Machine-learning estimates:

With ML-DFT (r2SCAN), we obtain for La₂AgAl₇ intermetallic (space group No. 115) an imaginary part of the interband dielectric function at 1.5 eV of 36.0.
With ML-DFT (r2SCAN), we obtain for Co₆IrPd intermetallic (space group No. 225) an imaginary part of the interband dielectric function at 1.5 eV of 30.3.
Calculations on LaSbCu₂Zn₂ (space group No. 164) with ML-DFT (r2SCAN) yield an imaginary part of the interband dielectric function at 1.5 eV of 26.1.
With ML-r2SCAN+rVV10, we obtain for BiNb₃Se₂ (bismuth niobium selenide) (space group No. 139) an imaginary part of the interband dielectric function at 1.5 eV of 19.2.
Calculations on TiAl₁₄VCo₂Ni (space group No. 64) with ML-DFT (r2SCAN) yield an imaginary part of the interband dielectric function at 1.5 eV of 31.5.
Calculations on La₂AgAu₃In₄ intermetallic (space group No. 115) with ML-DFT (r2SCAN) yield an imaginary part of the interband dielectric function at 1.5 eV of 19.4.
With ML-DFT (r2SCAN), we obtain for Al₃Zn₅Ag₁₀Pd₃ intermetallic (space group No. 107) an imaginary part of the interband dielectric function at 1.5 eV of 10.2.
Calculations on MgMnIr₂ intermetallic (space group No. 123) with ML-DFT (r2SCAN) yield an imaginary part of the interband dielectric function at 1.5 eV of 28.2.
Calculations on Ca₆In₅As (calcium indium arsenide) (space group No. 71) with ML-DFT (r2SCAN) yield an imaginary part of the interband dielectric function at 1.5 eV of 19.1.
Calculations on TiAl6P4 (space group P-6m2) with ML-DFT (r2SCAN) yield an imaginary part of the interband dielectric function at 1.5 eV of 23.6.
With ML-DFT (r2SCAN), we obtain for SrPd6Sn (space group P4/mmm) an imaginary part of the interband dielectric function at 1.5 eV of 29.0.
With ML-DFT (r2SCAN), we obtain for La₅RhIn₂ intermetallic (space group No. 140) an imaginary part of the interband dielectric function at 1.5 eV of 24.5.
With ML-DFT (r2SCAN), we obtain for Ba2AlIr3 (space group Pmma) an imaginary part of the interband dielectric function at 1.5 eV of 19.8.
With ML-DFT (r2SCAN), we obtain for La3Al2In4Ni2Au4 (space group Immm) an imaginary part of the interband dielectric function at 1.5 eV of 21.8.
Calculations on MgAlCo4Ni2N2 (space group P-3) with ML-DFT (r2SCAN) yield an imaginary part of the interband dielectric function at 1.5 eV of 22.2.
With ML-DFT (r2SCAN), we obtain for AcAlTi (space group I-4m2) an imaginary part of the interband dielectric function at 1.5 eV of 29.1.